Crystal & Symmetry & Functional & Result \\
\hline
Ba6Ga2O9 & P21212 & ML-HSE06 & optical permittivity ε$_{opt}$ 3.53 \\
KLiCuP2O7 & C2/m & ML-r2SCAN & formation energy from the elements -2.23 eV per atom \\
Ga$_{3}$N$_{2}$O$_{2}$F$_{11}$ & C2/m & ML-r²SCAN+rVV10 & effective mass of electrons 19.0 m₀ \\
Mn2MoF7 & Cc & ML-r²SCAN+U & predicted E$_{gap}$ 3.79 eV \\